Formula, Space group, Method, VBM depth below vacuum [eV]
Mn₂GaCr₃Se₈ (0001), R-3m, ML-r2SCAN, 5.4